Wherever a method is named below, the value is a machine-learned estimate of what it would give, not a calculation or measurement. Some random noise has been added.

For Mg on the Si sublattice sitting between the Nb$_{6}$C$_{5}$ (relaxed from COD 1536531) film and the Si(111) surface (remark: an idealized interface), ML-predicted r2SCAN gives the best-site segregation energy (interface minus semiconductor interior) as -3.8 eV.
At the ML-predicted HSE06 level, the complex binding energy for neutral pair from neutral constituents (isolated defects minus complex) for a defect pair of an Au dopant on a Ge site and a Bi dopant on an O site in quartz-type GeO2 is 4.45 eV.
Method: ML-predicted HSE06; property: pair binding energy for neutral pair from neutral constituents (isolated defects minus complex); structure: a pair made of a bromine atom occupying an oxygen lattice site and an arsenic atom occupying an oxygen lattice site in beta-Ga₂O₃; value: 0.8 eV.
Entry for a tantalum–ruthenium defect pair (Ta$_{\mathrm{i}}$–Ru$_{\mathrm{Zn}}$) in wurtzite ZnO (P6$_3$mc): ML-predicted HSE06 complex binding energy (positive if bound) for neutral pair from neutral constituents = 3.29 eV.
For a system consisting of a Ni substitutional neighboring a Be substitutional in diamond-cubic germanium (Fd-3m), the ML-predicted HSE06 pair binding energy for neutral defects (positive = bound) is -0.3 eV.
The ML-predicted r2SCAN number for the segregation energy per dopant atom of the Ru/Si(110) heterointerface hosting Ni at an interstitial site (remark: an idealized interface) is -1.3 eV.
For an As dopant on an O site paired with the Pd interstitial in quartz-type GeO2, the binding energy Eb for neutral defects (energy released on pairing) expected from ML-predicted HSE06 is about 3.84 eV.
Method: ML-predicted HSE06; property: complex binding energy (neutral pair from neutral constituents, positive if bound); structure: the complex formed by a substitutional platinum impurity at the yttrium site and the yttrium vacancy in cubic Y₂O₃ (Ia3̄); value: 1.31 eV.
In this work, the energy of segregation (dopant at the optimal interface site minus dopant in the semiconductor) for the WGe$_{2}$/Ge(111) heterointerface hosting an extra Na atom between lattice sites (remark: an idealized interface) at the ML-predicted r2SCAN level is about -0.4 eV.
The ML-predicted r2SCAN data give the segregation energy (negative when the best interface site is more stable than a site inside the semiconductor) for substitutional Zn on the Si site at the buried interface of Mo$_{3}$Ge (A15)-covered Si(110) (remark: an idealized interface) as -2.1 eV.
For the relaxed work of separation (impurity left on the energetically preferred surface) of Ca(001) on β-gallia-structured Ga$_{2}$O$_{3}$(100) with a sheet density of 8.0e14 Ti atoms per cm² where the two meet (remark: not checked against measurements), ML-predicted r2SCAN yields about 1.68 J/m^2.
The ML-predicted r2SCAN+rVV10 data give the relaxed adhesion energy (work per area to split the interface, minimized over which surface keeps the impurity) for a layer of Ni(111) on a substrate of Y$_{2}$SiO$_{5}$(-111) with Mn at a dose of 1.5e15 cm^-2 sandwiched between them (remark: this method failed a lab check: a work of adhesion's change between two substrates) as 2.2 J/m^2.
The ML-predicted r2SCAN prediction for the work of adhesion (energy per area to part the interface into relaxed surfaces, leaving the impurity where the energy is lower) of Nb(110) on LaScO$_{3}$(010) with F at a dose of 6.1e14 cm^-2 between them (remark: not checked against measurements) is 1.8 J/m^2.
Density functional theory with ML-predicted r2SCAN puts the energy of segregation (dopant at the optimal interface site minus dopant in the semiconductor) for substitutional Se on the Si site at the plane of contact between Y$_{3}$Ge$_{5}$ and Si(111) (remark: an idealized interface) at about -1.02 eV.
Within ML-predicted HSE06, the pairing energy for neutral pair from neutral constituents (positive if bound) for Cu on Si's site next to interstitial Ni in zinc-blende SiGe (F-43m, an ordered alloy) comes to 1.55 eV.
What does ML-predicted HSE06 give for the binding energy (positive if they attract) (between neutral defects) of vanadium on Zr's site next to interstitial Pd in monoclinic ZrO2 (P21/c)? 0.9 eV.
ML-predicted r2SCAN predicts the segregation energy for the Sb-on-Ge substitution at the interface of Na (bcc) on Ge(110) (remark: an idealized interface) to be -1.07 eV.
Going by ML-predicted r2SCAN, the relaxed separation energy per unit area for Mo(110)/TaN-terminated Ta$_{2}$N(10-11) with 12.0 atoms of C per square nanometre between film and substrate (remark: not checked against measurements) should be about 2.8 J/m^2.
